Machine-learning estimates, not calculations

Pm-3m TmIn3(100) on P63/mmc AuSn(10-11); surrogate r2SCAN+rVV10; work of separation per unit area: 2 J m⁻²
tantalum dioxide (100) on Ba2ZnO3 (001); surrogate r2SCAN+rVV10 (remark: this method failed a lab check: work of separation); work of separation per unit area: 1.8 J m⁻²
niobium diantimonide (10-1) on cobalt disilicide (111); surrogate r2SCAN+rVV10; work of separation per unit area: 1.5 J m⁻²
molybdenum disilicide (110) on silicon (100); surrogate r2SCAN+rVV10 (remark: this method failed a lab check: work of separation); work of separation per unit area: 2.3 J m⁻²
P42/mnm IrO2(110) on Cmcm TlI(010); surrogate r2SCAN+rVV10 (remark: this method failed a lab check: work of separation); work of separation per unit area: 1 J m⁻²
nickel germanide (001) on Bi2TeO6 (010); surrogate r2SCAN+rVV10 (remark: this method failed a lab check: work of separation); work of separation per unit area: 1.7 J m⁻²
Pb(001) on CaO(001) (rock salt structure); surrogate r2SCAN+rVV10 (remark: this method failed a lab check: a work of adhesion's change between two substrates); interface separation energy: 0.4 J m⁻²
I41md TaAs(103) on P4/mmm CoPt(101); surrogate r2SCAN+rVV10; work of separation per unit area: 2.8 J m⁻²
hexagonal niobium nitride (10-12) on YbIn (100); surrogate r2SCAN+rVV10; work of separation per unit area: 2.9 J m⁻²
cobalt disilicide (110) on BaPd (111); surrogate r2SCAN+rVV10; work of separation per unit area: 2.2 J m⁻²
pentatungsten trisilicide (101) on lithium iodide (110); surrogate r2SCAN+rVV10 (remark: this method failed a lab check: work of separation); work of separation per unit area: 0.7 J m⁻²
tantalum carbide (100) on aluminum fluoride (01-12); surrogate r2SCAN+rVV10 (remark: this method failed a lab check: work of separation); work of separation per unit area: 0.6 J m⁻²
chromium monoboride (010) on YCuS2 (100); surrogate r2SCAN+rVV10 (remark: this method failed a lab check: work of separation); work of separation per unit area: 1.7 J m⁻²
iron (100) on tin monosulfide (100); surrogate r2SCAN+rVV10 (remark: this method failed a lab check: work of separation); work of separation per unit area: 1.7 J m⁻²
Zr5Te6 (10-10) on β-W (111); surrogate r2SCAN+rVV10; work of separation per unit area: 3.4 J m⁻²
Ta4AlC3 (0001) on 1T'-MoTe2 (001); surrogate r2SCAN+rVV10; work of separation per unit area: 1.7 J m⁻²
LiC (101) on copper cadmium germanium sulfide (110); surrogate r2SCAN+rVV10; work of separation per unit area: 0.5 J m⁻²
titanium (0001) on lanthanum dihydride (110); surrogate r2SCAN+rVV10; work of separation per unit area: 2 J m⁻²
TiTc (110) on iridium (100); surrogate r2SCAN+rVV10; work of separation per unit area: 6.2 J m⁻²
P6/mmm YCo5(0001) on C2/c BiVO4(11-1); surrogate r2SCAN+rVV10 (remark: this method failed a lab check: work of separation); work of separation per unit area: 1.8 J m⁻²
YIr2 (100) on Zr3Si (110); surrogate r2SCAN+rVV10; work of separation per unit area: 4.2 J m⁻²
tungsten carbide (11-20) on sodium (110); surrogate r2SCAN+rVV10; work of separation per unit area: 1.6 J m⁻²
chrome carbide (001) on lanthanum oxyselenide (0001); surrogate r2SCAN+rVV10 (remark: this method failed a lab check: work of separation); work of separation per unit area: 1.7 J m⁻²
Mg3P2O8 (011) on cadmium diphosphide (100); surrogate r2SCAN+rVV10; work of separation per unit area: 0.4 J m⁻²